# Output of a DFT surrogate for materials that may not exist (not first-principles results)

At the ML-r2SCAN+rVV10 level, H26C21N3ClO3F2 [Pm] shows an elastic shear modulus of 5.2 GPa.
According to ML-r²SCAN, the (111) surface plane of C1 Sc4 Zn3 [Im-3m] has a surface energy σ of 1.56 J/m^2.
At the ML-r2SCAN+rVV10 level, Ga2 K1 Rb1 S3 Te1 [Cm] shows an effective mass of electrons of 0.38 m_e.
At the ML-r²SCAN level, Al6 Sc1 Y2 [P6/mmm] shows a plasma frequency of 4.61 eV.
At the ML-r2SCAN+rVV10 level, amorphous Al oxynitride with 17% N (remark: a learned potential made the glass) shows an energy of formation of -2.86 eV per atom.
At the ML-HSE06 level, Mg1 O4 Si1 Zn1 [Cm] shows a predicted band gap of 5.11 eV.
According to ML-HSE06 on a learned potential's paths, Ba migration by the interstitial mechanism in BaMgVN3 [Cmcm] (charge: 1, path: the easiest) has a migration energy of 0.88 eV.
According to ML-r²SCAN, Ni1 Zn1 Zr4 [P4/mmm] has a bulk elastic modulus of 113 GPa.
According to ML-r2SCAN+rVV10 with HSE06 band edges, orthorhombic TiSi(210) on top of tetragonal Ca3BN3(110) (remark: this method failed a lab check) has an n-type Schottky barrier height of 0.15 eV.
According to ML-r²SCAN, amorphous Si0.79Na0.11Zr0.1O1.835 (remark: a learned potential made the glass) has a static relative permittivity of 5.21.
At the ML-r2SCAN+rVV10 level, H11C3Se3Cl3O2 [P2_1] shows an isotropic average of the lattice thermal conductivity tensor at 300 K without isotopic disorder (phonon Boltzmann equation, r2SCAN meta-GGA) of 0.81 W m⁻¹ K⁻¹.
According to ML-r2SCAN, quasi-harmonic to first order, Gd1 La1 O8 Sr2 Ti2 [Pm] has an average linear CTE at 300 K (r2SCAN) of 9.8 ×10⁻⁶ K⁻¹.